Q: What does ML-r2SCAN+rVV10 with HSE06 band edges give for TiN(001) on WO3(010) (monoclinic tungsten trioxide structure)?
A: The electron barrier is -0.10 eV.